Machine-learning estimates, not calculations

## platinum(001)/zirconia(210) (polar orthorhombic hafnia structure)
ML-predicted r²SCAN+rVV10 results
remark: this method failed a lab check: a work of adhesion's change between two substrates
work of separation: 1.73 J/m^2

## cubic HfPdSn(100)/cubic xenon(100) interface
ML-predicted r²SCAN+rVV10 results
work of separation: 0.33 J/m^2

## cubic LaNi2(100)/monoclinic magnesium metavanadate (10-1) interface
ML-predicted r²SCAN+rVV10 results
remark: this method failed a lab check: work of separation
work of separation: 2.76 J/m^2

## R-3m Bi(01-12) on Pnma SrCaGe(100)
ML-predicted r²SCAN+rVV10 results
remark: this method failed a lab check: work of separation
work of separation: 1.16 J/m^2

## monoclinic Ni3Sn4(100)/rhombohedral PtTe(0001) interface
ML-predicted r²SCAN+rVV10 results
work of separation: 1.5 J/m^2

## rock-salt sodium iodide (110)/wolframite indium niobate (110) interface
ML-predicted r²SCAN+rVV10 results
work of separation: 0.56 J/m^2

## P-43m Cu3TaTe4(110) on I4mm Pb2ZrTiO6(100) [perovskite (110)]
ML-predicted r²SCAN+rVV10 results
work of separation: 0.84 J/m^2

## CuZn(110)/TiSi-terminated pentatitanium trisilicide (10−11) (Mn5Si3 structure)
ML-predicted r²SCAN+rVV10 results
remark: this method has passed no lab check, and failed one on pairs that react
work of separation: 2.9 J/m^2

## Pnnm PtO2(110) on F-43m InSb(100)
ML-predicted r²SCAN+rVV10 results
work of separation: 1.9 J/m^2

## orthorhombic zinc germanium nitride (010)/orthorhombic AlInN2(010) [wurtzite (10-10)] interface
ML-predicted r²SCAN+rVV10 results
work of separation: 2.22 J/m^2

## cubic LaPd3(100)/hexagonal molybdenum mononitride (10-10) interface
ML-predicted r²SCAN+rVV10 results
work of separation: 3.07 J/m^2

## anti-ThCr2Si2-type Gd2BiO2(001)/B2 HoRh(100) interface
ML-predicted r²SCAN+rVV10 results
work of separation: 3.15 J/m^2